Learned estimates of DFT results for real and hypothetical materials.

ML-r²SCAN run on La6ZnSn2O14 (P3, no. 143) finished: birefringence = 0.020
ML-HSE06 run on La3Nb2N5S2 (I4/mmm, no. 139) finished: birefringence = 0.267
ML-r2SCAN+U and HSE06 run on RaZnNi(PO4)2 (P-1) finished: birefringence = 0.033
ML-HSE06 run on Lu2Mo3Se6S6 (P-1, no. 2) finished: birefringence = 0.562
ML-r2SCAN+U+rVV10 and HSE06 run on Tl3Mo2Cl9 (P63/mmc) finished: birefringence = 0.071
ML-r2SCAN and r2SCAN+rVV10 run on K2Na12TlBr15 (C2/m, no. 12) finished: birefringence = 0.011
ML-HSE06 run on Al4TiO8 (C2/m, no. 12) finished: birefringence = 0.152
ML-r2SCAN and HSE06 run on Gd3I4NCl2 (Pbcn, no. 60) finished: birefringence = 0.076
ML-r2SCAN, of the electrons alone, at long wavelengths run on Al7Si3GeTe3As3 (P2, no. 3) finished: birefringence = 0.054
ML-r2SCAN, of the electrons alone, at long wavelengths run on Li2TeO4 (Fd-3m) finished: birefringence = 0.009
ML-r2SCAN and r2SCAN+rVV10 run on Ba2SrCaSe4 (P2/m, no. 10) finished: birefringence = 0.009
ML-HSE06 run on CuFe2O2F4 (P42nm, no. 102) finished: birefringence = 0.109
ML-r²SCAN run on BAsO3 (P213, no. 198) finished: birefringence = 0.033
ML-r2SCAN, of the electrons alone, at long wavelengths run on HfMgBrF5 (Pna21, no. 33) finished: birefringence = 0.090
ML-HSE06 run on Sr2CdS3 (Cc, no. 9) finished: birefringence = 0.035
ML-r2SCAN and r2SCAN+rVV10 run on CaAg2F12 (R3m, no. 160) finished: birefringence = 0.025